crystal; space group; case; functional; remark; trap level Et − Ev (0/+) [eV]
RbAgSe4; P212121; P on Se's site; ML-r²SCAN+rVV10 with HSE06 band edges; further charges may be stable; 0.45